Values estimated by a neural network for real and hypothetical materials.

1. amorphous S54Ti46 oxynitride with 21% N: an ML model of a learned potential density (d) 3.60 g/cm^3
2. a-Se44Te24Ge17Si15: an ML model of a learned potential density (d) 4.07 g/cm^3
3. amorphous Ti62Te29Sc9 oxide: an ML model of a learned potential density (d) 4.38 g/cm^3
4. a-Si0.44Sc0.22Al0.2Y0.14O1.13N0.4: an ML model of a learned potential density (d) 3.36 g/cm^3
5. a-Si0.94Sc0.06O1.56N0.27: an ML model of a learned potential density (d) 2.42 g/cm^3
6. amorphous Al58La34Y8 oxynitride with 13% N: an ML model of a learned potential density (d) 4.50 g/cm^3
7. a-Al0.61Si0.39O1.28N0.28: an ML model of a learned potential density (d) 2.76 g/cm^3
8. a-Al0.56Si0.27Y0.17O1.01N0.41: an ML model of a learned potential density (d) 3.37 g/cm^3